Within ML-r2SCAN, Y at infinite dilution in fcc Au is found to have an enthalpy of solution from the pure element of -2.72 eV.
HfGe2 on top of Si(001) was studied in ML-r2SCAN, where its interface energy E_int equals 0.70 J/m^2.